Machine-learning estimates, not calculations

monoclinic HfO2 (P21/c), Se_O-C_i complex / surrogate HSE06 (remark: shallow levels aren't counted) / depth of the +4/+2 level below the CBM 2.84 eV
cubic GaAs, B_Ga-Ti_Ga pair / estimated HSE06 (remark: shallow levels aren't counted) / transition level below conduction band (+1/0) 0.74 eV
bulk hexagonal BN, Nb replacing a B atom beside B replacing a N atom / ML-HSE06 (remark: shallow levels aren't counted) / transition level below conduction band (+1/0) 3.11 eV
β-Ga2O3, La_Ga-Li_Ga pair / estimated HSE06 (remark: shallow levels aren't counted) / distance of the +1/0 level below the conduction band 3.01 eV
β-Si3N4 (P63/m), Br at a N site next to a Hf_Si substitution / surrogate HSE06 (remark: shallow levels aren't counted) / ε(+2/+1) measured down from the conduction band edge 2.79 eV
monoclinic ZrO2, In on Zr's site next to Mg on Zr's site / ML-predicted HSE06 (remark: shallow levels aren't counted) / distance of the +1/0 level below the conduction band 4.64 eV
wurtzite AlN, one Sc atom in place of a host Al atom and Na at a site normally held by Al side by side / surrogate HSE06 (remark: shallow levels aren't counted) / depth of the +1/0 level below the CBM 5.21 eV
silicon, nearest-neighbour pair of Sc substituting for Si and a single Sc atom replacing Si / ML-predicted HSE06 (remark: shallow levels aren't counted) / ε(+1/0) measured down from the conduction band edge 0.97 eV